Surrogate-model predictions

| crystal | theory | remark | result |
|---|---|---|---|
| Pm-3m PrCd(110) on Cmc21 Rb2Se3(010) | ML-estimated r2SCAN+rVV10 | this method failed a lab check: work of separation | interface separation energy 1.4 J/m² |
| fcc Ag (100) deposited on hexagonal LaCu₂ (0001) | ML-estimated r2SCAN+rVV10 | - | interface separation energy 2.2 J/m² |
| orthorhombic BaCu₂Se₂ (101) deposited on cubic PbSe (111) | ML-estimated r2SCAN+rVV10 | - | interface separation energy 0.7 J/m² |
| rhombohedral Pd₂₀Te₇ (112̄0) deposited on orthorhombic LaRh (010) | ML-estimated r2SCAN+rVV10 | - | interface separation energy 2.3 J/m² |
| Cmc21 Al4CO4(110) on P-31m Li2ZrF6(10-10) | ML-estimated r2SCAN+rVV10 | - | interface separation energy 1 J/m² |
| fcc Al (100) deposited on PuBr3-type DyCl₃ (010) | ML-estimated r2SCAN+rVV10 | this method failed a lab check: work of separation | interface separation energy 0.3 J/m² |
| hexagonal Mo₂GaC (0001) deposited on cubic MnSe (100) | ML-estimated r2SCAN+rVV10 | this method failed a lab check: work of separation | interface separation energy 2.3 J/m² |
| rhombohedral RbLuS₂ (0001) deposited on orthorhombic PbBr₂ (001) | ML-estimated r2SCAN+rVV10 | - | interface separation energy 0.2 J/m² |
| B2 TiRe (100) deposited on PbFCl-type LaSF (001) | ML-estimated r2SCAN+rVV10 | this method failed a lab check: work of separation | interface separation energy 1.9 J/m² |
| cubic Pd₃Sn (100) deposited on L10 MnPt (101) | ML-estimated r2SCAN+rVV10 | - | interface separation energy 3.5 J/m² |
| Tl (0001) in contact with V-ended SrVO₃ (001) | ML-estimated r2SCAN+rVV10 | this method has passed no lab check, and failed one on pairs that react | work of interfacial separation per unit area 0.7 J/m² |
| Ag (111) in contact with rutile-type SiO₂ (100) | ML-estimated r2SCAN+rVV10 | this method failed a lab check: a work of adhesion's change between two substrates | work of interfacial separation per unit area 0.4 J/m² |
| cubic ZnS (100) deposited on orthorhombic CaTiO₃ (010) | ML-estimated r2SCAN+rVV10 | - | interface separation energy 1.2 J/m² |
| pyrochlore Bi₂Ru₂O₇ (111) deposited on hexagonal CaAgP (101̄0) | ML-estimated r2SCAN+rVV10 | this method failed a lab check: work of separation | interface separation energy 2 J/m² |
| rhombohedral RbTmS₂ (0001) deposited on monoclinic PbTi₃O₇ (001) | ML-estimated r2SCAN+rVV10 | - | interface separation energy 0.7 J/m² |
| K (110) in contact with WC-ended W₂C (110) | ML-estimated r2SCAN+rVV10 | this method has passed no lab check, and failed one on pairs that react | work of interfacial separation per unit area 1.3 J/m² |
| bcc Ta (100) deposited on β-Mn-type Mo₃Al₂C (110) | ML-estimated r2SCAN+rVV10 | - | interface separation energy 4.8 J/m² |
| rhombohedral Sb₂TeSe₂ (0001) deposited on ferroelectric orthorhombic HfO₂ (110) | ML-estimated r2SCAN+rVV10 | - | interface separation energy 0.5 J/m² |
| P21/c Co2Al9(101) on Im-3m Mo(100) | ML-estimated r2SCAN+rVV10 | - | interface separation energy 4.4 J/m² |
| hcp Er (0001) deposited on orthorhombic FeAl₆ (001) | ML-estimated r2SCAN+rVV10 | - | interface separation energy 3.1 J/m² |
| trigonal Ti₃O (101̄1) deposited on bcc Li (110) | ML-estimated r2SCAN+rVV10 | - | interface separation energy 1.7 J/m² |
| P63/mmc La(0001) on Cmcm CaAg(001) | ML-estimated r2SCAN+rVV10 | - | interface separation energy 1.5 J/m² |
| hexagonal Ti (101̄0) deposited on fergusonite GdNbO₄ (010) | ML-estimated r2SCAN+rVV10 | this method failed a lab check: work of separation | interface separation energy 2.5 J/m² |
| K (110) in contact with ZnF₂ (100) | ML-estimated r2SCAN+rVV10 | this method has passed no lab check, and failed one on pairs that react | work of interfacial separation per unit area 0.8 J/m² |
| Fddd TiSi2(001) on Fm-3m Al(111) | ML-estimated r2SCAN+rVV10 | - | interface separation energy 2.9 J/m² |
| hexagonal NiSb (101̄1) deposited on body-centered tetragonal In (101) | ML-estimated r2SCAN+rVV10 | - | interface separation energy 1.9 J/m² |
| K (110) in contact with tetragonal zirconia-type ZrO₂ (001) | ML-estimated r2SCAN+rVV10 | this method failed a lab check: a work of adhesion's change between two substrates | work of interfacial separation per unit area 0.7 J/m² |
| tetragonal BaSe₃ (100) deposited on hexagonal CdSe (0001)A | ML-estimated r2SCAN+rVV10 | - | interface separation energy 0.8 J/m² |
| tetragonal CuInSe₂ (110) deposited on tetragonal AlInAs₂ (100) [zincblende (110)] | ML-estimated r2SCAN+rVV10 | - | interface separation energy 1.4 J/m² |
| tetragonal K₂HgO₂ (001) deposited on rock-salt LiF (100) | ML-estimated r2SCAN+rVV10 | - | interface separation energy 0.3 J/m² |
| P6/mmm CoSn(20-21) on Im-3m V(110) | ML-estimated r2SCAN+rVV10 | - | interface separation energy 4 J/m² |
| Mg (0001) in contact with Y₂Si₂O₇ (111) | ML-estimated r2SCAN+rVV10 | this method failed a lab check: a work of adhesion's change between two substrates | work of interfacial separation per unit area 0.7 J/m² |